Surrogate-model predictions

monoclinic hafnium dioxide, N–N defect pair (N_O–N_O) by surrogate DFT-HSE06 (remark: shallow levels aren't counted) → transition level below conduction band (+4/+3) 4.41 eV
θ-aluminium oxide, migration of the N interstitial, q=+1 by ML-predicted DFT-r2SCAN → migration barrier 1.54 eV
wurtzite AlN (space group P63mc), Li on Al's site next to a vacancy of Al by ML-predicted DFT-HSE06 → binding energy (positive if they attract) (Li_Al(0) + v_Al(+1) → Li_Al–v_Al(+1)) 1.34 eV
quartz-type germanium oxide, Mg–N defect pair (Mg_Ge–N_i) by ML-predicted DFT-HSE06 → binding energy (positive if they attract) (Fermi level at mid-gap) 2.86 eV
IGZO (InGaZnO4) (space group P2/m, #10), Fe–vacancy defect pair (Fe_In–Va_In), atomically ordered alloy by ML-DFT-HSE06 (remark: shallow levels aren't counted) → transition level above valence band (+2/+1) 0.12 eV
zinc(II) selenide (ZnSe), Si–Mn defect pair (Si_Zn–Mn_i) by estimated DFT-HSE06 (remark: shallow levels aren't counted) → transition level below conduction band (+3/+2) 1.44 eV
monoclinic zirconium oxide, Ag–Al defect pair (Ag_Zr–Al_Zr) by estimated DFT-HSE06 → binding energy (positive if they attract) (Ag_Zr(-2) + Al_Zr(-1) → Ag_Zr–Al_Zr(-3)) 0.35 eV
silicon (Si), As–Cr defect pair (As_Si–Cr_i) by ML-DFT-HSE06 → binding energy (positive if they attract) (As_Si(+1) + Cr_i(0) → As_Si–Cr_i(+1)) 0.11 eV
zinc telluride (ZnTe), migration of the W interstitial, q=0 by ML-predicted DFT-r2SCAN → migration barrier 1.03 eV
gallium(III) arsenide (GaAs), migration of the O interstitial, q=0 by ML-DFT-r2SCAN → migration barrier 1.82 eV
HfZrO4 (space group Pc), O on Hf's site next to S on O's site, an ordered alloy by ML-DFT-HSE06 (remark: shallow levels aren't counted) → transition level above valence band (+2/0) 2.43 eV
zincblende Si0.5Ge0.5, B–P defect pair (B_Si–P_Ge), atomically ordered alloy by ML-estimated DFT-HSE06 → binding energy (positive if they attract) (Fermi level at the valence band's top) 0.3 eV